Output of a DFT surrogate for known or invented materials (not first-principles results):

Crystal  Space group  Method  Formation energy [eV/atom]
Sr4TbSc3As2Se7  P1  ML-r2SCAN+rVV10  -2.09
orthorhombic Bi3GeTi8  No. 38  ML-r2SCAN meta-GGA  -0.29
orthorhombic barium actinium neptunium oxide (Ba2AcNpO6)  No. 49  ML-r2SCAN+U  -3.39
LaTi4Pd2  Pbcn  ML-r2SCAN meta-GGA  -0.32